Properties predicted by machine learning for materials that may not exist.

NiAl (110)/monolayer WS₂ junction by ML-r2SCAN+rVV10 => work of adhesion W_adh for rigid separation 0.58 J m-2
SrZrO₃–KTaO₃ heterointerface (substrate: SrTiO₃(001)) by an ML model of a dielectric-dependent hybrid with spin–orbit coupling (remark: this method failed a lab check) => hole barrier from SrZrO₃ into KTaO₃ -0.10 eV